Y₃FeO₆ (#36)
functional: ML-r2SCAN meta-GGA
modulus of elasticity in shear: 65 GPa

LiBe₃GaO₅ (#31)
functional: ML-r2SCAN meta-GGA
modulus of elasticity in shear: 110 GPa

C₈H₁₆Cl₂O₂Pt (#15)
functional: ML-r2SCAN+rVV10
modulus of elasticity in shear: 5.3 GPa

Ca40GaBi7Pt16 (P-6m2)
functional: ML-r2SCAN meta-GGA
modulus of elasticity in shear: 20.7 GPa